A fitted model's guesses (not calculations).

When ScPt in contact with β-Ga₂O₃ (100) is calculated with ML-r2SCAN with HSE06 band edges (remark: this method failed a lab check), the Φ_Bn is 0.09 eV.
When Mg in contact with AlGaN₂ (101̄0) is calculated with ML-r2SCAN with HSE06 band edges (remark: this method failed a lab check), the Φ_Bn is 2.06 eV.
When LaRh3 on GaP(001) is calculated with ML-r2SCAN with HSE06 band edges (remark: this method failed a lab check), the Φ_Bn is 1.16 eV.
When IrSi in contact with H-terminated diamond (100) is calculated with ML-r2SCAN with HSE06 band edges (remark: this method failed a lab check), the Φ_Bn is 4.91 eV.
When Sc on GaN(10-10) is calculated with ML-r2SCAN with HSE06 band edges (remark: this method failed a lab check), the Φ_Bn is 0.65 eV.
We ran ML-r2SCAN with HSE06 band edges on Pd₃P in contact with Ge (100) (remark: this method failed a lab check) and found that its Φ_Bn is 0.61 eV.
We ran ML-r2SCAN with HSE06 band edges on VRh₃ in contact with GaAs (100) (remark: this method failed a lab check) and found that its Φ_Bn is 0.66 eV.
When YPd3 on Ge(110) is calculated with ML-r2SCAN with HSE06 band edges (remark: this method failed a lab check), the Φ_Bn is 0.58 eV.
We ran ML-r2SCAN with HSE06 band edges on Y5Si3 on c-BN(001) (remark: this method failed a lab check) and found that its Φ_Bn is 3.28 eV.
When Ni₃Sb in contact with O-terminated diamond (111) is calculated with ML-r2SCAN with HSE06 band edges (remark: this method failed a lab check), the Φ_Bn is 3.88 eV.
When HfRh in contact with β-Ga₂O₃ (100) is calculated with ML-r2SCAN with HSE06 band edges (remark: this method failed a lab check), the Φ_Bn is 0.14 eV.
When V₃B₂ in contact with SiGe (100) is calculated with ML-r2SCAN with HSE06 band edges (remark: this method failed a lab check), the Φ_Bn is 0.62 eV.
We ran ML-r2SCAN with HSE06 band edges on ScIn3 on c-BN(001) (remark: this method failed a lab check) and found that its Φ_Bn is 2.99 eV.
When Pt₃In in contact with CdS (0001) is calculated with ML-r2SCAN with HSE06 band edges (remark: this method failed a lab check), the Φ_Bn is 0.46 eV.
We ran ML-r2SCAN with HSE06 band edges on ScAu on N-terminated diamond(111) (remark: this method failed a lab check) and found that its Φ_Bn is 1.18 eV.
When LaB₆ in contact with ZnTe (110) is calculated with ML-r2SCAN with HSE06 band edges (remark: this method failed a lab check), the Φ_Bn is 1.04 eV.
When Co₂B in contact with Si (111), with In segregated at the interface is calculated with ML-r2SCAN with HSE06 band edges (remark: this method failed a lab check), the Φ_Bn is 0.53 eV.
We ran ML-r2SCAN with HSE06 band edges on WB₂ in contact with GaAs (100) (remark: this method failed a lab check) and found that its Φ_Bn is 0.51 eV.
We ran ML-r2SCAN with HSE06 band edges on CaGe₂ in contact with AlGaN₂ (101̄0) (remark: this method failed a lab check) and found that its Φ_Bn is 1.86 eV.
When LaRh₂ in contact with AlGaN₂ (0001̄) is calculated with ML-r2SCAN with HSE06 band edges (remark: this method failed a lab check), the Φ_Bn is 2.19 eV.
We ran ML-r2SCAN with HSE06 band edges on WIr3 on Ge(110) (remark: this method failed a lab check) and found that its Φ_Bn is 0.51 eV.
We ran ML-r2SCAN with HSE06 band edges on V₃Pt in contact with Si (111), with W segregated at the interface (remark: this method failed a lab check) and found that its Φ_Bn is 0.49 eV.
We ran ML-r2SCAN with HSE06 band edges on ScPd2Ga on AlN(10-10) (remark: this method failed a lab check) and found that its Φ_Bn is 2.58 eV.
We ran ML-r2SCAN with HSE06 band edges on Ni₄B₃ in contact with Si (110) (remark: this method failed a lab check) and found that its Φ_Bn is 0.52 eV.